None of the values below was calculated or measured; each is a machine-learned estimate of what the named method would yield. Some random noise has been added.

The entry for interstitial Sc at the junction of C49-TiSi2 (C49) and germanium(110) (remark: an idealized interface) records the estimated r²SCAN segregation energy (minimum dopant energy over interface sites minus its energy within the semiconductor) as -2.3 eV.
Based on estimated r²SCAN, the segregation energy per atom (most stable interface position minus a position inside the semiconductor) for the Li_i defect at the germanium(111) face beneath a layer of aluminum (remark: an idealized interface) is estimated at -0.4 eV.
The segregation energy (energy change on moving the dopant from inside the semiconductor to its most stable interface site) obtained with estimated r²SCAN for Bi at a site normally held by Si at an interface site in the cobalt disilicide/SiGe(100) stack (remark: an idealized interface) is about -1.3 eV.
For the S_Si substitutional defect at the interface of ruthenium on silicon(111) (remark: an idealized interface), we find the estimated r²SCAN segregation energy per dopant atom to be -1.91 eV.
Estimated r²SCAN best-site segregation energy (interface minus semiconductor interior) for the palladium silicide/SiGe(110) interface with an extra C atom between lattice sites (remark: an idealized interface): about -2.6 eV.
Within estimated r²SCAN, the dopant segregation energy (best interface site relative to the semiconductor interior, negative if the interface is preferred) for Zn occupying one Si site at the buried interface of V3Ge (relaxed from COD 1538974)-covered silicon(111) (remark: an idealized interface) comes to about -2.1 eV.
We report the estimated r²SCAN segregation energy (final minus initial energy as the dopant leaves the semiconductor interior for the best interface site) for the Sc interstitial at the plane of contact between amorphous hafnium oxide and Si3Ge(001) (remark: an idealized interface; a learned potential made the glass) as -3.8 eV.
Based on estimated r²SCAN, the segregation energy per atom (most stable interface position minus a position inside the semiconductor) for Cr at an interstitial site where tantalum disilicide (CrSi2 type) meets SiGe(110) (remark: an idealized interface) is estimated at -2.7 eV.
